Learned estimates of DFT results for known or invented materials:

## Al₆As₂CuMn₃Zn₈ (No. 25)
ML-r²SCAN results
absorptive part ε_2 of the interband dielectric function averaged from 800 to 2500 nm: 41